Estimated by a model fitted to DFT

estimated r²SCAN+rVV10 run on FeNi₃ (100)/trigonal GeO₂ (10-11) (remark: this method failed a lab check: work of separation) finished: work of separation = 2.22 J m⁻²
estimated r²SCAN+rVV10 run on Fm-3m CoSi2(110) on Fm-3m Rh2P(111) finished: work of separation = 3.06 J m⁻²
estimated r²SCAN+rVV10 run on Rh (111)/Ti₂GaC (0001) finished: work of separation = 6.06 J m⁻²
estimated r²SCAN+rVV10 run on Sr₄As₂O (001)/BaBr₂ (100) finished: work of separation = 0.46 J m⁻²
estimated r²SCAN+rVV10 run on Si (110)/Bi₂In₄S₉ (100) finished: work of separation = 0.99 J m⁻²
estimated r²SCAN+rVV10 run on ThO₂ (111)/ZnSb₂O₆ (101) finished: work of separation = 1.09 J m⁻²
estimated r²SCAN+rVV10 run on SiO₂ (100) [P4₁2₁2]/MgWO₄ (010) finished: work of separation = 1.81 J m⁻²
estimated r²SCAN+rVV10 run on Fm-3m Co2MnSi(111) on Pm-3m Ni3Ge(100) finished: work of separation = 4.49 J m⁻²
estimated r²SCAN+rVV10 run on Fm-3m SnF3(110) on R-3m Sr2NI(10-14) finished: work of separation = 0.78 J m⁻²
estimated r²SCAN+rVV10 run on Ni₃Si (100)/InN (10-10) (remark: this method failed a lab check: work of separation) finished: work of separation = 2.9 J m⁻²
estimated r²SCAN+rVV10 run on P4/mmm NbIr(101) on P-3m1 La2O2S(01-11) (remark: this method failed a lab check: work of separation) finished: work of separation = 1.53 J m⁻²
estimated r²SCAN+rVV10 run on MgAl₂O₄ (110)/Cs₂PtC₂ (10-10) finished: work of separation = 0.52 J m⁻²
estimated r²SCAN+rVV10 run on Im-3m W(110) on Fm-3m ZrO2(111) (remark: this method failed a lab check: work of separation) finished: work of separation = 1.77 J m⁻²
estimated r²SCAN+rVV10 run on HfSiS (001)/YCo₅ (0001) finished: work of separation = 2.07 J m⁻²
estimated r²SCAN+rVV10 run on PtSb (10-10)/PdGe (101) finished: work of separation = 1.55 J m⁻²
estimated r²SCAN+rVV10 run on NdTe (100)/Gd₂BiO₂ (001) finished: work of separation = 1.72 J m⁻²
estimated r²SCAN+rVV10 run on AlTi₄N₃ (0001)/Pt₂Ge (10-11) finished: work of separation = 5.08 J m⁻²
estimated r²SCAN+rVV10 run on P-6m2 WC(10-10) on Pm-3m NdHg(100) finished: work of separation = 3.5 J m⁻²
estimated r²SCAN+rVV10 run on SrMoO₄ (001)/CoAsS (010) finished: work of separation = 1.07 J m⁻²
estimated r²SCAN+rVV10 run on Ge (110)/Pb₂OClF (010) finished: work of separation = 0.59 J m⁻²
estimated r²SCAN+rVV10 run on LaMg₃ (110)/TiO₂ (101) [I4₁/amd] (remark: this method failed a lab check: work of separation) finished: work of separation = 1.62 J m⁻²
estimated r²SCAN+rVV10 run on Sr₂SnS₄ (100)/GeSb₂Te₄ (0001) finished: work of separation = 0.27 J m⁻²
estimated r²SCAN+rVV10 run on MoP (0001)/La₁₀Si₈O₃ (10-10) finished: work of separation = 3.23 J m⁻²
estimated r²SCAN+rVV10 run on LaZn₅ (0001)/Dy (10-10) finished: work of separation = 2.67 J m⁻²